* As2TeSeS (space group P21/m, No. 11), at T = 300 K: ML-r2SCAN meta-GGA isochoric heat capacity per unit volume 1.51 MJ/(m³ K)
* orthorhombic Pr2SiO4Te, at T = 300 K: ML-r2SCAN meta-GGA isochoric heat capacity per unit volume 1.95 MJ/(m³ K)
* Sr2YUO6 (space group P21/c, No. 14), at T = 300 K: ML-r2SCAN meta-GGA isochoric heat capacity per unit volume 2.28 MJ/(m³ K)
* LaSeI (space group Pbca, No. 61), at T = 300 K: ML-r2SCAN+rVV10 isochoric heat capacity per unit volume 1.22 MJ/(m³ K)
* Ac2NiPtS6 (space group P21/c), at 300 K: ML-r2SCAN+U isochoric heat capacity per unit volume 1.79 MJ/(m³ K)
* LaZnSbSe (space group R-3m, No. 166), at T = 300 K: ML-r2SCAN+rVV10 isochoric heat capacity per unit volume 1.39 MJ/(m³ K)
* Si2GeP6O21 (space group R-3, No. 148), at T = 300 K: ML-r2SCAN meta-GGA isochoric heat capacity per unit volume 2.15 MJ/(m³ K)
* Ca2Cr3O8 (space group P-1, No. 2), at T = 300 K: ML-r2SCAN+U isochoric heat capacity per unit volume 2.61 MJ/(m³ K)
* BaMg3MnSn3GeSb8 (space group Cmc21, No. 36), at T = 300 K: ML-r2SCAN+rVV10 isochoric heat capacity per unit volume 1.31 MJ/(m³ K)
* BeHgS2 (space group I41/amd), at 300 K: ML-r2SCAN meta-GGA isochoric heat capacity per unit volume 1.87 MJ/(m³ K)
* FrSbS3 (space group Pnma, No. 62), at T = 300 K: ML-r2SCAN+rVV10 isochoric heat capacity per unit volume 1.23 MJ/(m³ K)
* PdFeF6 (space group P-1, No. 2), at T = 300 K: ML-r2SCAN+U isochoric heat capacity per unit volume 2.72 MJ/(m³ K)